Surrogate-model predictions

a Pm-3m PdCu3(110)/F-43m SiC(110) stack was studied in ML-estimated r2SCAN+rVV10 (remark: this method failed a lab check: work of separation), where its separation work equals 2.9 J/m2.
Within ML-estimated r2SCAN+rVV10, a Pm-3m MgPd(100)/P4_12_12 TeO2(101) stack (remark: this method failed a lab check: work of separation) is found to have a separation work of 2.33 J/m2.
a P4_2/nmc HfO2(100)/R-3c GaF3(01-12) stack was studied in ML-estimated r2SCAN+rVV10, where its separation work equals 0.88 J/m2.
Within ML-estimated r2SCAN+rVV10, Cu3Au(111) on NiSi(210) (MnP structure) (remark: this method has passed no lab check, and failed one on pairs that react) is found to have an ideal work of separation (W_sep) of 2.92 J/m2.
Within ML-estimated r2SCAN+rVV10, F-43m GaSb(110) on F-43m CdSe(110) is found to have a separation work of 1.12 J/m2.
Within ML-estimated r2SCAN+rVV10, a C2/m Ta2Te3(20-1)/I4/mmm Mn2Au(103) stack is found to have a separation work of 0.99 J/m2.
a Cmcm ZrTe5(010)/Fdd2 Y3Ge5(010) stack was studied in ML-estimated r2SCAN+rVV10, where its separation work equals 0.72 J/m2.
a P6_3/mmc Zn(0001)/Fm-3m TaC(100) stack was studied in ML-estimated r2SCAN+rVV10, where its separation work equals 1.47 J/m2.
P42/mnm TiO2(101) on R-3m MgCN2(11-20) was studied in ML-estimated r2SCAN+rVV10, where its separation work equals 0.89 J/m2.
Within ML-estimated r2SCAN+rVV10, Pm-3m PrB6(111) on P63/mmc Hf3Al3C5(0001) is found to have a separation work of 2.65 J/m2.
a Pm-3m YbPd(111)/Im-3m Cr(111) stack was studied in ML-estimated r2SCAN+rVV10, where its separation work equals 2.82 J/m2.
a P6_3/mmc AuSn(10-10)/P-3m1 CaCd2As2(10-11) stack was studied in ML-estimated r2SCAN+rVV10 (remark: this method failed a lab check: work of separation), where its separation work equals 0.8 J/m2.